1. Ti$_{10}$CSb$_6$ (P$\bar{3}$1m, #162): ML-r2SCAN resistivity at 300 K 123 μΩ cm
2. PtSb(10$\bar{1}$0) [P6$_3$/mmc] grown on CsF(100) [Fm$\bar{3}$m]: ML-r2SCAN+rVV10 (remark: this method failed a lab check) work of separation 0.22 J/m²
3. RhTe$_2$ contact to WSe$_2$ monolayer: ML-r2SCAN+rVV10 with HSE06 band edges (remark: this method failed a lab check) electron barrier 1.26 eV
4. amorphous gallium germanium oxide (Ga$_{0.84}$Ge$_{0.16}$O$_{1.58}$): ML-r2SCAN (remark: a learned potential made the glass) static dielectric constant 10.8